Wherever a method is named below, the value is a machine-learned estimate of what it would give, not a calculation or measurement. Some random noise has been added.

With exchange and correlation described by ML-predicted r2SCAN, the interfacial dopant segregation energy for the RhGa/Si(001) interface with the Ni_i defect (remark: an idealized interface) is -1.19 eV.
The short answer is that the ML-predicted r2SCAN+rVV10 relaxed interfacial work of separation for an interface holding H at a coverage of 0.15 ML between Ag(111) and OsO2(101) (rutile structure) (remark: this method has passed no lab check, and failed one on pairs that react) is 0.9 J/m².
As for interstitial Mo at the interface between Cr (bcc) and SiGe(001) (remark: an idealized interface), the interface segregation energy (referenced to the dopant inside the semiconductor, negative if the best interface site attracts it) with ML-predicted r2SCAN comes out at -1.8 eV.
System: an overlayer of TiN(001) on ilmenite-type MgTiO3(10-14) with B at 1/4 monolayer coverage at the buried interface (remark: this method failed a lab check: a work of adhesion's change between two substrates); functional: ML-predicted r2SCAN+rVV10; work of separation: about 1.2 J/m2.
What does ML-predicted HSE06 give for the defect-pair binding energy of the first-neighbour pair formed by Cd on the Hf sublattice and the Zr_i defect in monoclinic HfO2 (remark: all defects neutral)? 6.94 eV.
The ML-predicted r2SCAN best-site segregation energy (interface minus semiconductor interior) for interstitial Sc at the interface of Ge(001) with an overlayer of ZrSi2 (remark: an idealized interface) is -1.7 eV.
Q: What is the ML-predicted HSE06 pair binding energy (neutral charge states, negative if unbound) for a complex of Li at an interstitial site and Sb occupying one P site at nearest-neighbour separation in InP? A: 0.4 eV.
Next is the Pd(111)/ZrO2(110) (polar orthorhombic hafnia structure) junction incorporating 6.7 Zr atoms per square nanometre (remark: not checked against measurements), where ML-predicted r2SCAN puts the relaxed separation work at about 1.84 J/m².
According to ML-predicted r2SCAN+rVV10, the relaxed adhesion energy (work per area to split the interface, minimized over which surface keeps the impurity) for Nb(110) bonded to MgTiO3(10-14) (ilmenite structure) with B at 2/3 monolayer coverage in between (remark: this method failed a lab check: a work of adhesion's change between two substrates) equals about 1.5 J/m².
According to ML-predicted r2SCAN, the dopant segregation energy (positive if the dopant prefers the semiconductor interior to every interface site) for Ga occupying one Si site at the interface between Er (hcp) and Si(110) (remark: an idealized interface) equals -0.93 eV.
Checked the ML-predicted HSE06 neutral binding energy (referenced to the two isolated neutral defects, positive if pairing is favoured) for La on the Ga sublattice immediately neighbouring substitutional Pt on the Ga site in zinc-blende GaAs and got 0.72 eV.
